Machine-learning estimates, not calculations

ML-r²SCAN+rVV10 gives Pnma Sn2S3(001) on I4/mcm TlInTe2(110) a work of separation of 0.3 J/m².

ML-r²SCAN+rVV10 gives a film of Ta2Se(001) on MoB(001) a work of separation of 0.7 J/m².

ML-r²SCAN+rVV10 gives a film of NbB(111) on TaNi2(001) a work of separation of 4.8 J/m².

ML-r²SCAN+rVV10 predicts that a film of BaAg2(011) on monoclinic HfZrO4(10-2) [ferroelectric hafnia (210)] (remark: this method failed a lab check: work of separation) has a work of separation of 1.7 J/m².

ML-r²SCAN+rVV10 predicts that a film of VIr3(111) on monoclinic MoO2(100) has a work of separation of 2.9 J/m².

ML-r²SCAN+rVV10 predicts that a film of InI(010) on CaO(100) has a work of separation of 0.4 J/m².

ML-r²SCAN+rVV10 gives a film of FeAl6(001) on MgF2(110) (remark: this method failed a lab check: work of separation) a work of separation of 0.8 J/m².

ML-r²SCAN+rVV10 gives a film of TbMg(111) on YNiBi(110) (remark: this method failed a lab check: work of separation) a work of separation of 2.1 J/m².

ML-r²SCAN+rVV10 gives a film of SiSe2(010) on K2UO4(001) a work of separation of 0.2 J/m².

ML-r²SCAN+rVV10 gives a film of GaAs(111)B on KPrTe2(0001) a work of separation of 0.5 J/m².

ML-r²SCAN+rVV10 gives a film of AlSb(110) on RbCaF3(100) a work of separation of 0.6 J/m².

ML-r²SCAN+rVV10 gives a film of HfH2(101) on Yb3Si5(10-11) a work of separation of 1.7 J/m².

ML-r²SCAN+rVV10 predicts that a film of CrO2(110) on Ag2BaGeS4(100) (remark: this method failed a lab check: work of separation) has a work of separation of 0.6 J/m².

ML-r²SCAN+rVV10 predicts that a film of LiO(10-12) on GaO2H(100) has a work of separation of 1.7 J/m².

ML-r²SCAN+rVV10 gives a film of YGe(001) on SiC(100) (F-43m) (remark: this method failed a lab check: work of separation) a work of separation of 3.6 J/m².

ML-r²SCAN+rVV10 gives a film of SiC(110) (F-43m) on CaF2(110) a work of separation of 1.3 J/m².